Surrogate-model predictions

| Crystal | Symmetry | Case | Theory | Remark | Result |
|---|---|---|---|---|---|
| HfO2 | Pca21 | interstitial Mn next to interstitial N | ML-estimated HSE06 | shallow levels aren't counted | transition level above valence band (+2/+1) 2.45 eV |
| 3C-SiC | - | vacant Si site beside an As atom occupying a Si site | ML-HSE06 | shallow levels aren't counted | location of ε(+1/0) above the valence band edge 0.81 eV |